- Fm-3m SrF2(111) on F-43m GaN(110), fit 2: ML-r2SCAN+rVV10 with HSE06 band edges valence band offset ΔE_v (positive if lower in the substrate) -4.12 eV
- Pb2ZrTiO6 (110) (I4mm) [perovskite (100)]/Y3Al5O12 (110) (Ia-3d) heterointerface: ML-r2SCAN+rVV10 with HSE06 band edges valence band offset ΔE_v (positive if lower in the substrate) 1.14 eV
- Ga4GeO8 (20-1) (C2/m)/Cu2ZnSiS4 (010) (Pmn21) heterointerface: ML-r2SCAN+rVV10 with HSE06 band edges valence band offset ΔE_v (positive if lower in the substrate) -3.59 eV
- HfSe3 (001) (P21/m)/YOF (0001) (R-3m) heterointerface: ML-r2SCAN+rVV10 with HSE06 band edges valence band offset ΔE_v (positive if lower in the substrate) 1.52 eV
- P63/m Ca5P3O12F(11-20) on Pnnm In4Te3(010): ML-r2SCAN+rVV10 with HSE06 band edges valence band offset ΔE_v (positive if lower in the substrate) -3.79 eV
- InGaP2 (112) (P-4m2) [zincblende (110)]/RuAl2 (111) (Fddd) heterointerface, lattice match 2: ML-r2SCAN+rVV10 with HSE06 band edges valence band offset ΔE_v (positive if lower in the substrate) -1.06 eV
- CaF2 (110) (Fm-3m)/BaTiO3 (110) (P4mm) heterointerface, lattice match 2: ML-r2SCAN+rVV10 with HSE06 band edges valence band offset ΔE_v (positive if lower in the substrate) -3.13 eV
- P63/mmc Al5C3N(0001) on P-3m1 ZrSe2(0001): ML-r2SCAN+rVV10 with HSE06 band edges valence band offset ΔE_v (positive if lower in the substrate) 0.19 eV
- KI (100) (Fm-3m)/Ca2PI (0001) (R-3m) heterointerface: ML-r2SCAN+rVV10 with HSE06 band edges valence band offset ΔE_v (positive if lower in the substrate) -0.66 eV
- ZnTe (110) (F-43m)/Ga2O3 (100) (C2/m) heterointerface: ML-r2SCAN+rVV10 with HSE06 band edges valence band offset ΔE_v (positive if lower in the substrate) 2.69 eV
- BeS (110) (F-43m)/Sr2ZnN2 (001) (I4/mmm) heterointerface: ML-r2SCAN+rVV10 with HSE06 band edges valence band offset ΔE_v (positive if lower in the substrate) -3.45 eV
- Cmc21 K2S3(010) on Fdd2 PtF4(100): ML-r2SCAN+rVV10 with HSE06 band edges valence band offset ΔE_v (positive if lower in the substrate) 1.12 eV
- KZnF3 (100) (Pm-3m)/Sr2PdO3 (101) (Immm) heterointerface: ML-r2SCAN+rVV10 with HSE06 band edges valence band offset ΔE_v (positive if lower in the substrate) -3.28 eV
- CuAlSe2 (103) (I-42d)/BeO (11-20) (P63mc) heterointerface: ML-r2SCAN+rVV10 with HSE06 band edges valence band offset ΔE_v (positive if lower in the substrate) 3.47 eV
- Ar (100) (Fm-3m)/LaScO3 (001) (Pnma) heterointerface: ML-r2SCAN+rVV10 with HSE06 band edges valence band offset ΔE_v (positive if lower in the substrate) -4.85 eV
- RbF (100) (Fm-3m)/Ga2O3 (100) (C2/m) heterointerface: ML-r2SCAN+rVV10 with HSE06 band edges valence band offset ΔE_v (positive if lower in the substrate) -1.48 eV
- SrSiO3 (10-1) (C2/c)/Ge (110) (Fd-3m) heterointerface: ML-r2SCAN+rVV10 with HSE06 band edges valence band offset ΔE_v (positive if lower in the substrate) -4.58 eV
- Cu3PSe4 (010) (Pmn21)/Si (100) (Fd-3m) heterointerface, lattice match 3: ML-r2SCAN+rVV10 with HSE06 band edges valence band offset ΔE_v (positive if lower in the substrate) 0.05 eV
- F-43m InAs(110) on P21/c La2Si2O7(011): ML-r2SCAN+rVV10 with HSE06 band edges valence band offset ΔE_v (positive if lower in the substrate) 2.42 eV
- I-4m2 KGa3(112) on F-43m BAs(111)B: ML-r2SCAN+rVV10 with HSE06 band edges valence band offset ΔE_v (positive if lower in the substrate) 0.09 eV
- Ba3SiO5 (110) (I4/mcm)/ZnS (110) (F-43m) heterointerface: ML-r2SCAN+rVV10 with HSE06 band edges valence band offset ΔE_v (positive if lower in the substrate) -0.25 eV
- Sr3BiN (100) (Pm-3m)/CuInSe2 (110) (I-42d) heterointerface: ML-r2SCAN+rVV10 with HSE06 band edges valence band offset ΔE_v (positive if lower in the substrate) 0.75 eV
- Zn2SnO4 (001) (Imma) [spinel (100)]/InP (111)A (F-43m) heterointerface, lattice match 4: ML-r2SCAN+rVV10 with HSE06 band edges valence band offset ΔE_v (positive if lower in the substrate) -1.81 eV
- BaTe2 (100) (I4/mcm)/La2O3 (0001) (P-3m1) heterointerface: ML-r2SCAN+rVV10 with HSE06 band edges valence band offset ΔE_v (positive if lower in the substrate) 2.57 eV